Estimates from a network trained on simulations for materials that may not exist.

Calculations on a-SiO2/(Lu,Zr)Ox/a-HfO2 (Lu:Zr = 50:50 in the interlayer) with ML-r2SCAN meta-GGA (remark: a learned potential made the glass; this method failed a lab check; the HfO2 is largely crystalline) yield a threshold shift of -0.143 V.

Calculations on orthorhombic Sr2Ca2La2ZnIn (Amm2, orthorhombic) with ML-r2SCAN meta-GGA yield a predicted band gap of 0.00 eV.

With ML-r2SCAN meta-GGA, we obtain for Sc6PO3 (P21/m) a plasma frequency of 1.58 eV.

With ML-r2SCAN+rVV10, we obtain for rhombohedral BaTiO3 (11-20) on rhombohedral Ba3As2O8 (01-12), lattice match 2 (remark: this method failed a lab check) a work of separation of 1.12 J/m².

Calculations on cubic Ac3La9Sc20O48 (Ia-3d, cubic) with ML-HSE06 hybrid DFT yield an electronic permittivity of 4.01.

Calculations on Ba2MnAlN3 (C2/c) with ML-r2SCAN meta-GGA yield an electron effective mass of 1.38 electron masses.

Calculations on substitutional vanadium on the magnesium site in olivine-type Mg2SiSe4 (optimal growth conditions for forming the defect) with ML-r2SCAN with HSE06 band edges (remark: further charges may be stable) yield a formation energy with Fermi level in mid gap of 0.51 eV.

With ML-r2SCAN meta-GGA, we obtain for the (0 0 1) surface of orthorhombic BaCaZnO3 (Cmcm, orthorhombic) a surface energy of 0.85 J/m².